# Values estimated by a neural network for materials that may not exist

| Compound | Symmetry | Functional | Visible transmittance T_vis at a film thickness of 10 nm [%] |
|---|---|---|---|
| ScCoPdGa | F-43m | ML-r²SCAN | 28.1 |
| Ba2Zn4Sb3Sn | P-4m2, no. 115 | ML-r²SCAN | 21.5 |
| Sc2SrZrN | P4/mmm | ML-r²SCAN | 34.1 |
| Ca2Al3Si4 | Fmmm, no. 69 | ML-r²SCAN | 14.9 |
| LaFe3Ni8Pt7 | R-3m | ML-r²SCAN | 18.1 |
| LaCuPO | P4/nmm, no. 129 | ML-r²SCAN | 62.1 |
| ZrRhCo2 | P4/mmm, no. 123 | ML-r²SCAN | 11.9 |
| Sc8C3OSe3 | R-3m, no. 166 | ML-r²SCAN | 44.0 |